Calculated results with some random noise added

Formula  Space group  Case  Functional  Ec − ε(-2/-4) [eV]
hafnium zirconium oxide HfZrO4  Pc  defect pair of an O vacancy and a Mg-on-Hf substitution, long-range-ordered alloy  approximate HSE06  0.2